Estimates, from a fitted model

For each compound: ML-estimated band gap [eV]; ML-estimated Debye temperature [kelvins]; ML-estimated static dielectric constant; ML-estimated average volume per atom [Å³]
TlGeCl3, 3.7 132 14.5 30
Na2WO3F2, 4.6 311 7.3 13.6
V2Sn3Se3 (vanadium tin selenide), 0.19 221 23.3 21
K4In4CuCl13 (potassium indium copper chloride), 2.6 171 8.1 29
K0.6Li0.4MgH3 (potassium lithium magnesium hydride), 4.5 579 9.3 11.7
CuSbPbS2.18Se0.82, 1.1 200 38.4 24
potassium auride, 1.8 147 9.5 30
Co3Ta2O8 (cobalt tantalum oxide), 2.8 418 16.4 11.0
MgCr2NiO8 (magnesium chromium nickel oxide) (#164), 1.7 468 7.3 12.2
Ti2Hg3Se3S4, 1.0 174 42.0 23
Rb2Ba2Si3Hg3S12, 3.0 193 12.2 26
KAl3P2O10, 7.7 589 6.1 12.7
Pd2H3Cl0.9Ag0.1O5, 2.2 252 6.5 11.8
NiI1.84Br0.16, 2.0 142 6.8 29
Ge3N3.8S0.2, 3.4 577 9.6 12.9
Mg0.52Mn0.48GeN2 (#33), 2.8 583 10.1 11.9
Sb0.5Bi1.5Te1.2S1.8, 0.37 177 121 29
CsMg2Fe2.85Zn0.15O7, 2.3 428 11.0 14.0
Bi2Se0.54Te2.46, 0.23 163 115 33
Mg0.83Ba0.17O, 5.9 621 12.5 11.6
AgGa0.99Al0.01O2, 2.5 375 10.7 12.2
Ag2TiF2(SO3)2, 2.9 260 14.8 13.8
PdAgSe2 (palladium silver selenide), 0.49 180 17.9 21
CaNi0.3Zn0.7B0.97N0.94 (#129), 1.4 500 15.1 13.3